Formula; Theory; Remark; Result
amorphous Y0.59Sc0.29Si0.12O1.56; ML-HSE06; a learned potential made the glass; estimated band gap including tail states 5.13 eV
amorphous As23Ge10S19Se48; ML-r²SCAN+D3; a learned potential made the glass; estimated band gap excluding tail states 1.88 eV
amorphous Ge86La14 oxynitride with 14% N; ML-HSE06; a learned potential made the glass; estimated band gap including tail states 3.96 eV
amorphous Ge11Se75Si14; ML-HSE06; a learned potential made the glass; estimated band gap excluding tail states 2.52 eV
amorphous Te46Al45La9 oxide; ML-r2SCAN; a learned potential made the glass; estimated band gap including tail states 2.82 eV
amorphous As36S39Sb25; ML-r²SCAN+D3; a learned potential made the glass; estimated band gap excluding tail states 1.54 eV
amorphous Si61La31Ti8 oxynitride with 21% N; ML-HSE06; a learned potential made the glass; estimated band gap including tail states 3.85 eV
amorphous SiMgSrOxNy (Si:Mg:Sr = 58:24:18, O:N = 69:31); ML-r2SCAN; a learned potential made the glass; estimated band gap including tail states 3.34 eV
amorphous Sb17Se71Si12; ML-HSE06; a learned potential made the glass; estimated band gap excluding tail states 2.02 eV
amorphous Si0.8Al0.16Sr0.04O1.88; ML-HSE06; a learned potential made the glass; estimated band gap including tail states 5.91 eV
amorphous Ga8S11Se68Si13; ML-HSE06; a learned potential made the glass; estimated band gap excluding tail states 2.22 eV
amorphous Ge35Se65; ML-r²SCAN+D3; a learned potential made the glass; estimated band gap excluding tail states 1.61 eV
amorphous Ta0.42Ge0.42Sr0.16O2.05; ML-HSE06; a learned potential made the glass; estimated band gap including tail states 4.86 eV
amorphous Ge27Sb6Si28Te39; ML-HSE06; a learned potential made the glass; estimated band gap excluding tail states 1.45 eV
amorphous Si72Al21Ta7 oxide; ML-r2SCAN; a learned potential made the glass; estimated band gap including tail states 4.20 eV
amorphous GeTiOxNy (Ge:Ti = 75:25, O:N = 67:33); ML-r2SCAN; a learned potential made the glass; estimated band gap including tail states 2.22 eV
amorphous Si19Ga21S60; ML-r²SCAN+D3; a learned potential made the glass; estimated band gap excluding tail states 2.49 eV
amorphous GeYAlMgOxNy (Ge:Y:Al:Mg = 41:31:20:8, O:N = 70:30); ML-HSE06; a learned potential made the glass; estimated band gap including tail states 3.88 eV
amorphous SiTaOxNy (Si:Ta = 88:12, O:N = 74:26); ML-r2SCAN; a learned potential made the glass; estimated band gap including tail states 2.55 eV
amorphous Al0.65Si0.31Y0.04O1.655; ML-r2SCAN; a learned potential made the glass; estimated band gap including tail states 4.41 eV
amorphous Si63Sr22Y15 oxide; ML-r2SCAN; a learned potential made the glass; estimated band gap including tail states 4.53 eV
amorphous Si0.5La0.36Sc0.14O1.75; ML-r2SCAN; a learned potential made the glass; estimated band gap including tail states 4.52 eV
amorphous Al60Se40 oxynitride with 36% N; ML-HSE06; a learned potential made the glass; estimated band gap including tail states 3.50 eV
amorphous Ga52Te13Se35; ML-r²SCAN+D3; a learned potential made the glass; estimated band gap excluding tail states 1.78 eV